Surrogate-model predictions

ML-HSE06 predicts that a C_Si substitution next to lithium substituting for silicon in low quartz (SiO2) has a complex binding energy, C_Si(0) + Li_Si(-1) → C_Si–Li_Si(-1) of 1.38 eV.